ML estimates for materials that may not exist (not first-principles results)

With ML-DFT-r2SCAN, we obtain for YGa3(BO3)4 (space group R32) (remark: without LO-TO splitting) a highest phonon wavenumber at q = 0 (without LO–TO splitting) of 1325 cm-1.
Calculations on Zr3Sn4Sb2 (space group C2, #5) with ML-DFT-r2SCAN yield a heat of formation of -0.48 eV per atom.
With ML-HSE06+SOC, we obtain for the MgS0.4375Te0.5625/In0.875Al0.125As heterojunction, strained to InP (110) (remark: this method failed a lab check) a VBO (MgS0.4375Te0.5625 relative to In0.875Al0.125As) of -0.94 eV.
With ML-r2SCAN on a learned potential's paths, we obtain for interstitial S diffusion in Nb3S4 (space group P6_3/m, #176) (path: the easiest) a migration energy of 0.66 eV.
With ML-r2SCAN+rVV10, we obtain for ZnHg7Ge8Se8 (space group P4/mmm, #123) a plasma frequency of 2.46 eV.
Calculations on CaS2O7 (space group P2_1/c, #14) with ML-DFT-r2SCAN yield a static ε_r of 4.71.
With an ML model of the study of adsorption in HSE06+D4 (starting from r2SCAN's structures), we obtain for FeCoNi(001) surface (space group P4/mmm, #123) a HSE06-D4 adsorption energy of OH of -0.69 eV.
Calculations on Rb3US4 (space group P2/c, #13) with ML-r2SCAN+U yield a CBM effective mass of 12.8 m_e.
Calculations on Ni3Ga2Al (space group P2_12_12_1, #19) with ML-DFT-r2SCAN yield a shear modulus of elasticity of 70 GPa.
Calculations on the Pb(111)/RbLuS2(10-14) interface with ML-r2SCAN+rVV10 (remark: this method failed a lab check) yield a work per unit area to separate the interface into two free surfaces of 0.46 J/m².
With ML-DFT-r2SCAN, we obtain for the InAlAs2(001)–LaTe interface an interfacial energy γ of 0.06 J/m².
With ML-DFT-r2SCAN, we obtain for Al as a dilute alloying solute in Ir (space group Fm-3m, #225) an impurity solution energy relative to its pure element of -1.69 eV.